Estimated by a model fitted to DFT

ML-r2SCAN+rVV10 run on cubic YPd3(110)/hexagonal Tb(10-10) finished: interface separation energy = 3.6 J/m²
ML-r2SCAN+rVV10 run on Cu(001)–Si3N4(0001) (β-silicon nitride type) interface (remark: this method failed its lab check) finished: work of interfacial separation per unit area = 1.7 J/m²